Machine-learning estimates, not calculations

Within surrogate DFT-HSE06, F on C's site next to O on C's site in 3C-SiC (F-43m) is found to have a binding energy (positive if they attract) (F_C(+3) + O_C(+2) → F_C–O_C(+5)) of -2.01 eV.
As on Hf's site next to N on O's site in monoclinic HfO2 (P21/c) was studied in ML-estimated DFT-HSE06, where its binding energy (positive if they attract) (As_Hf(+1) + N_O(-1) → As_Hf–N_O(0)) equals 1.21 eV.
Within surrogate DFT-HSE06, a tellurium-for-oxygen substitution adjacent to an oxygen vacancy in HfSiO4 (I4_1/amd, No. 141) is found to have a binding energy (positive if they attract) (Fermi level at the conduction band's bottom) of 0.54 eV.
Within surrogate DFT-HSE06, a nitrogen vacancy adjacent to a silicon vacancy in beta-Si3N4 is found to have a binding energy (positive if they attract) (v_N(-1) + v_Si(-2) → v_N–v_Si(-3)) of 4.66 eV.
Within estimated DFT-HSE06, an arsenic-for-silicon substitution adjacent to a sodium-for-germanium substitution in zincblende Si0.5Ge0.5 (long-range-ordered alloy) is found to have a binding energy (positive if they attract) (As_Si(+1) + Na_Ge(-1) → As_Si–Na_Ge(0)) of 1.19 eV.
A platinum substitutional adjacent to an interstitial oxygen atom in Ge was studied in ML-estimated DFT-HSE06, where its binding energy (positive if they attract) (Pt_Ge(-1) + O_i(0) → Pt_Ge–O_i(-1)) equals 0.48 eV.
Within estimated DFT-HSE06, an oxygen-for-nitrogen substitution adjacent to an interstitial chromium atom in AlN is found to have a binding energy (positive if they attract) (O_N(+1) + Cr_i(0) → O_N–Cr_i(+1)) of 0.5 eV.
K on Ga's site next to interstitial H in CuAu-I ordered InGaAs2 (P-4m2) (an ordered alloy) was studied in ML-estimated DFT-HSE06, where its binding energy (positive if they attract) (K_Ga(-1) + H_i(+1) → K_Ga–H_i(0)) equals 0.88 eV.
A copper-for-lanthanum substitution adjacent to a copper-for-lanthanum substitution in hexagonal La2O3 was studied in surrogate DFT-HSE06, where its binding energy (positive if they attract) (Cu_La(0) + Cu_La(+1) → Cu_La–Cu_La(+1)) equals 0.91 eV.
A carbon-for-oxygen substitution adjacent to a tin-for-aluminum substitution in sapphire (Al2O3) was studied in surrogate DFT-HSE06, where its binding energy (positive if they attract) (C_O(+6) + Sn_Al(+1) → C_O–Sn_Al(+7)) equals -3.04 eV.
C on Ga's site next to Na on Ga's site in wurtzite GaN (P63mc) was studied in ML-estimated DFT-HSE06, where its binding energy (positive if they attract) (C_Ga(+1) + Na_Ga(0) → C_Ga–Na_Ga(+1)) equals 1.74 eV.
An antimony-for-germanium substitution adjacent to an yttrium-for-germanium substitution in rutile GeO2 (P4_2/mnm, No. 136) was studied in surrogate DFT-HSE06, where its binding energy (positive if they attract) (Sb_Ge(+1) + Y_Ge(0) → Sb_Ge–Y_Ge(+1)) equals 0.18 eV.
As on Si's site next to interstitial Li in alpha-quartz SiO2 (P3221) was studied in ML-estimated DFT-HSE06, where its binding energy (positive if they attract) (As_Si(-1) + Li_i(-1) → As_Si–Li_i(-2)) equals 0.74 eV.
A zirconium-for-molybdenum substitution adjacent to an interstitial potassium atom in molybdenite (MoS2) (P6_3/mmc, No. 194) was studied in ML-estimated DFT-HSE06, where its binding energy (positive if they attract) (between neutral defects) equals 2.24 eV.
Within estimated DFT-HSE06, a sulfur-for-oxygen substitution adjacent to an antimony-for-magnesium substitution in MgO is found to have a binding energy (positive if they attract) (S_O(0) + Sb_Mg(+1) → S_O–Sb_Mg(+1)) of 0.48 eV.
Within ML-predicted DFT-HSE06, a boron-for-gallium substitution adjacent to a beryllium-for-gallium substitution in GaAs is found to have a binding energy (positive if they attract) (Fermi level at the conduction band's bottom) of -0.07 eV.